In0.125Ga0.875As0.9375P0.0625/Si0.15625Ge0.84375 on GaAs(110); ML-HSE06+SOC (remark: this method failed a lab check); conduction band offset E_c(Si0.15625Ge0.84375) − E_c(In0.125Ga0.875As0.9375P0.0625): 0.06 eV